These calculated values have been blurred a little, so none is exact

hafnium oxide (space group Pca2₁, orthorhombic), N atom occupying an O lattice site adjacent to a Ta atom occupying a Hf lattice site / approximate HSE06 (remark: some electrons of N_O–Ta_Hf(-3) may be the host's own; some electrons of N_O–Ta_Hf(-4) may be the host's own) / (3-/4-) transition level above the valence band 5.59 eV
alpha-alumina, Ga atom occupying an Al lattice site adjacent to a Mg atom occupying an Al lattice site / approximate HSE06 (remark: some electrons of Ga_Al–Mg_Al(-3) may be the host's own; some electrons of Ga_Al(-2) may be the host's own) / complex binding energy (energy cost of separating the pair) for (Ga_Al-Mg_Al)³⁻ from Ga_Al²⁻ + Mg_Al⁻ -0.6 eV
4H-silicon carbide (space group P6₃mc, hexagonal), F atom occupying a C lattice site adjacent to a P atom occupying a C lattice site / approximate HSE06 / complex binding energy (energy cost of separating the pair) for (F_C-P_C)⁺ from F_C⁰ + P_C⁺ 0.71 eV
monoclinic zirconia, native O interstitial adjacent to a native O interstitial / approximate HSE06 (remark: O_i–O_i(0) is lower with its parts further apart) / complex binding energy (energy cost of separating the pair) for neutral defects -0.06 eV